{"formula": "Rh6SrSbAs3", "sg": "P-6m2", "xc": "ML-r2SCAN", "ħω_p [eV]": 3.08}
{"formula": "Al8V4Sc", "sg": "I4/mmm", "xc": "ML-r2SCAN", "ħω_p [eV]": 2.19}
{"formula": "La6SbSe2P3", "sg": "C2/m", "xc": "ML-r2SCAN+rVV10", "ħω_p [eV]": 3.31}
{"formula": "SnIr4Sc3", "sg": "Pmmm", "xc": "ML-r2SCAN", "ħω_p [eV]": 4.02}
{"formula": "SnZr4SiC2", "sg": "P-4m2", "xc": "ML-r2SCAN", "ħω_p [eV]": 4.20}
{"formula": "Ni12Zn3V2Al4Ca6", "sg": "Pm", "xc": "ML-r2SCAN", "ħω_p [eV]": 2.33}
{"formula": "Mn2La3Si2C3", "sg": "I4/mmm", "xc": "ML-r2SCAN", "ħω_p [eV]": 1.83}
{"formula": "Cu3V2NaSi2O12", "sg": "Amm2", "xc": "ML-r2SCAN+U", "ħω_p [eV]": 0.62}
{"formula": "Cu3Co3In6V4", "sg": "Immm", "xc": "ML-r2SCAN", "ħω_p [eV]": 1.92}
{"formula": "CuRhCa3", "sg": "Pmmn", "xc": "ML-r2SCAN", "ħω_p [eV]": 3.20}
{"formula": "TiRuB12", "sg": "P4/mmm", "xc": "ML-r2SCAN", "ħω_p [eV]": 3.87}
{"formula": "Sc2Pd2Ag", "sg": "P4/mbm", "xc": "ML-r2SCAN", "ħω_p [eV]": 4.06}
{"formula": "PtPd2Hf", "sg": "Cmc21", "xc": "ML-r2SCAN", "ħω_p [eV]": 3.26}
{"formula": "κ-NiMo4Hf9", "xc": "ML-r2SCAN", "ħω_p [eV]": 1.93}
{"formula": "Ga3Pt4MgSr2", "sg": "P-4m2", "xc": "ML-r2SCAN", "ħω_p [eV]": 4.48}
{"formula": "Pd2Y5Te2", "sg": "Cmce", "xc": "ML-r2SCAN", "ħω_p [eV]": 1.76}
{"formula": "BaYV2Ni4O14", "sg": "R-3m", "xc": "ML-r2SCAN+U", "ħω_p [eV]": 0.99}
{"formula": "Fe12Ru4La", "sg": "Im-3", "xc": "ML-r2SCAN", "ħω_p [eV]": 2.66}
{"formula": "KNi2Si2", "sg": "I4/mmm", "xc": "ML-r2SCAN", "ħω_p [eV]": 4.68}
{"formula": "Cu2Ir3Y", "sg": "P6/mmm", "xc": "ML-r2SCAN", "ħω_p [eV]": 3.74}
{"formula": "Bi2IrCoMg2", "sg": "Ibam", "xc": "ML-r2SCAN", "ħω_p [eV]": 2.28}
{"formula": "Ga13Nb5", "sg": "Cmmm", "xc": "ML-r2SCAN", "ħω_p [eV]": 2.61}
{"formula": "GaIn5Sr", "sg": "P4/mmm", "xc": "ML-r2SCAN", "ħω_p [eV]": 6.16}
{"formula": "ScMgSn", "sg": "I4/mmm", "xc": "ML-r2SCAN", "ħω_p [eV]": 2.98}
{"formula": "Mn2Cr6Pd", "sg": "C2/m", "xc": "ML-r2SCAN", "ħω_p [eV]": 2.31}
{"formula": "NiCo2Fe5", "sg": "P4/mmm", "xc": "ML-r2SCAN", "ħω_p [eV]": 6.42}
{"formula": "ScPdCuIn", "sg": "F-43m", "xc": "ML-r2SCAN", "ħω_p [eV]": 5.25}
{"formula": "N2Au3Ni3", "sg": "Pmmm", "xc": "ML-r2SCAN", "ħω_p [eV]": 3.82}
{"formula": "Al3MgLa3", "sg": "C2/m", "xc": "ML-r2SCAN", "ħω_p [eV]": 1.71}
{"formula": "GaCuAu6Ba2", "sg": "C2/m", "xc": "ML-r2SCAN", "ħω_p [eV]": 3.65}
{"formula": "Rh9CoCr2", "sg": "P-6m2", "xc": "ML-r2SCAN", "ħω_p [eV]": 4.59}
{"formula": "InPtIrZn", "sg": "F-43m", "xc": "ML-r2SCAN", "ħω_p [eV]": 6.06}